Learned estimates of DFT results for possibly hypothetical materials (not calculations):

When the (0001) facet of GePd3O8 in R-3m, No. 166 (from the bulk band edges) is calculated with ML-r2SCAN+rVV10, the ionization potential (IP) is 7.9 eV.

We ran ML-DFT-r2SCAN on Re2WTa3C in Fd-3m, No. 227 and found that its electron-phonon resistivity at 300 K is 69 uOhm cm.